Surrogate-model predictions

- Im-3m W (111) on I4/mmm Ba4As2O (101): estimated r²SCAN+rVV10 (remark: this method failed a lab check: work of separation) ideal work of separation 1.4 J/m^2
- Fm-3m HfB12 (100) on R-3c InF3 (10-14): estimated r²SCAN+rVV10 (remark: this method failed a lab check: work of separation) ideal work of separation 2.2 J/m^2
- Fm-3m Fe3Si (100) on Pnnm CrB4 (101): estimated r²SCAN+rVV10 ideal work of separation 4.9 J/m^2
- C2/m As2Te3 (100) on Pnma GeSe (100): estimated r²SCAN+rVV10 ideal work of separation 0.2 J/m^2
- P21/c Pt5Se4 (001) on Fm-3m Ni (111): estimated r²SCAN+rVV10 ideal work of separation 2.4 J/m^2
- P-62m Pt2Ge(10-11) on Fm-3m Ag(111): estimated r²SCAN+rVV10 ideal work of separation 2.3 J/m^2
- P63/mmc Lu (0001) on Pnma BaH2 (001): estimated r²SCAN+rVV10 (remark: this method failed a lab check: work of separation) ideal work of separation 1.4 J/m^2
- Fm-3m Pb (100) on P213 RuGe (110): estimated r²SCAN+rVV10 (remark: this method failed a lab check: work of separation) ideal work of separation 1.6 J/m^2
- P63mc AlN (10-10) on Cmce KO (110): estimated r²SCAN+rVV10 ideal work of separation 1.7 J/m^2
- Pm-3n Nb3Sn(100) on I-4 Cu2ZnSnS4(100): estimated r²SCAN+rVV10 (remark: this method failed a lab check: work of separation) ideal work of separation 2.7 J/m^2
- P63/mmc Tc (0001) on Fm-3m LiF (100): estimated r²SCAN+rVV10 (remark: this method failed a lab check: work of separation) ideal work of separation 0.5 J/m^2
- I4/mcm Ta2Si(101) on P63/mmc Pm(0001): estimated r²SCAN+rVV10 ideal work of separation 3.1 J/m^2
- Im-3m Mo (111) on P63/mmc YSF (0001): estimated r²SCAN+rVV10 (remark: this method failed a lab check: work of separation) ideal work of separation 1.1 J/m^2
- F-43m SiGe(110) on R-3 CaSnO3(10-14): estimated r²SCAN+rVV10 ideal work of separation 2.1 J/m^2
- Pmmn RuB2 (100) on R-3c Ba3W2O9 (01-12): estimated r²SCAN+rVV10 (remark: this method failed a lab check: work of separation) ideal work of separation 0.9 J/m^2
- Pm-3m NdHg (100) on I-42m Cu2CdGeSe4 (001): estimated r²SCAN+rVV10 (remark: this method failed a lab check: work of separation) ideal work of separation 2.5 J/m^2
- Pbcn W2C(101) on P6/mmm ScB2(10-11): estimated r²SCAN+rVV10 ideal work of separation 4.2 J/m^2
- P63/mmc MnAs (10-10) on P42/nmc ZrO2 (001): estimated r²SCAN+rVV10 (remark: this method failed a lab check: work of separation) ideal work of separation 0.7 J/m^2
- Fm-3m DyH2 (111) on P-62m Pd2Si (0001): estimated r²SCAN+rVV10 ideal work of separation 2.8 J/m^2
- Pm-3m ScRh3 (111) on P42/mnm TaO2 (101): estimated r²SCAN+rVV10 ideal work of separation 3.6 J/m^2
- Pmn21 Cu2ZnSiS4(010) on R3m Sb2TeSe2(0001): estimated r²SCAN+rVV10 ideal work of separation 0.3 J/m^2
- Fm-3m MgO (100) on Pmmm KAuO2 (010): estimated r²SCAN+rVV10 ideal work of separation 0.2 J/m^2
- I41/amd YSi2 (001) on I4/mcm CuAl2 (101): estimated r²SCAN+rVV10 ideal work of separation 2.3 J/m^2
- P6/mmm AlB2 (10-12) on P42/mmc PtS (110): estimated r²SCAN+rVV10 (remark: this method failed a lab check: work of separation) ideal work of separation 2.9 J/m^2
- CuZn(110) on Pd2Si(11−21) (Fe2P structure): estimated r²SCAN+rVV10 (remark: this method has passed no lab check, and failed one on pairs that react) ideal work of separation 2.7 J/m^2
- Fm-3m Pd (100) on Pbam Ru5Si3 (100): estimated r²SCAN+rVV10 ideal work of separation 4.1 J/m^2
- P63/mcm Hf5Al3N (10-10) on Fm-3m K2Te (110): estimated r²SCAN+rVV10 (remark: this method failed a lab check: work of separation) ideal work of separation 0.9 J/m^2
- I41md TaP(001) on I4/m Ti4O5(100): estimated r²SCAN+rVV10 ideal work of separation 3.5 J/m^2
- F-43m InP (111)A on P63mc CdSe (0001)A: estimated r²SCAN+rVV10 ideal work of separation 0.7 J/m^2
- Pm-3m ZrRu (100) on Pnma Sr3SiO (010): estimated r²SCAN+rVV10 (remark: this method failed a lab check: work of separation) ideal work of separation 1.5 J/m^2
- P213 CoSi(100) on P4/mmm FePt(001): estimated r²SCAN+rVV10 ideal work of separation 4 J/m^2
- R-3m Ba2NF (0001) on Pnma SnSe (100): estimated r²SCAN+rVV10 ideal work of separation 0.5 J/m^2